La2Te2Se2SO14 (space group R3m), (11-20) surface
functional: ML-r2SCAN meta-GGA
valence band maximum below the vacuum level: 6.6 eV

monoclinic Fe2O9Se2 (space group C2/m), (10-1) facet
functional: ML-r2SCAN+U
valence band maximum below the vacuum level: 7.9 eV

monoclinic V2WO8 (vanadium tungsten oxide) (space group Cm), (010) facet
functional: ML-r2SCAN meta-GGA
valence band maximum below the vacuum level: 7.4 eV

monoclinic NaRuO5As (space group C2/c), (310) facet
functional: ML-r2SCAN meta-GGA
valence band maximum below the vacuum level: 5.6 eV

triclinic C9H12O4 (space group P-1), (010) facet
functional: ML-r2SCAN+rVV10
valence band maximum below the vacuum level: 5.5 eV

Gd4Sn3O12 (space group P-1), (010) surface
functional: ML-r2SCAN meta-GGA
valence band maximum below the vacuum level: 5.7 eV

orthorhombic K2Mg3Te4 (potassium magnesium telluride) (space group C222), (401) facet
functional: ML-r2SCAN+rVV10
valence band maximum below the vacuum level: 4.9 eV

orthorhombic RhCuSiS4 (space group Imma), (010) facet
functional: ML-r2SCAN+rVV10
valence band maximum below the vacuum level: 5.6 eV